Surrogate-model predictions

With ML-estimated hybrid DFT (HSE06), we obtain for vanadium in an interstitial position adjacent to interstitial O in alpha-Al2O3 in R-3c, rhombohedral a binding energy E_b (energy cost of separating the pair) for O_i (q = -2) + vanadium_i (q = 0) ⇌ (O_i-vanadium_i) (q = -2) of 0.8 eV.
With ML-estimated hybrid DFT (HSE06), we obtain for Ge on C's site next to Ti on C's site in C in Fd-3m a binding energy E_b (energy cost of separating the pair) for Ge_C (q = 0) + Ti_C (q = -1) ⇌ (Ge_C-Ti_C) (q = -1) of -1.2 eV.
With ML-estimated hybrid DFT (HSE06), we obtain for La on Hf's site next to interstitial O in HfZrO4 in Pc (an ordered alloy) a binding energy E_b (energy cost of separating the pair) for La_Hf (q = 0) + O_i (q = +2) ⇌ (La_Hf-O_i) (q = +2) of 0.87 eV.
With ML-hybrid DFT (HSE06), we obtain for the Be_i–P_Ga center in GaN a binding energy E_b (energy cost of separating the pair) for neutral defects of 1.6 eV.
Calculations on the Li_Hf–B_Hf center in o-HfO2 in Pca2_1, orthorhombic with ML-predicted hybrid DFT (HSE06) yield a binding energy E_b (energy cost of separating the pair) for Fermi level at the conduction band minimum of -0.85 eV.
With ML-predicted hybrid DFT (HSE06), we obtain for Ga on Ge's site next to interstitial vanadium (V, which isn't a vacancy) in diamond-cubic Ge in Fd-3m a binding energy E_b (energy cost of separating the pair) for neutral defects of 1.18 eV.
With ML-hybrid DFT (HSE06), we obtain for the Sn_Ga–Ba_Ga center in GaAs a binding energy E_b (energy cost of separating the pair) for Ba_Ga (q = 0) + Sn_Ga (q = +1) ⇌ (Ba_Ga-Sn_Ga) (q = +1) of 0.11 eV.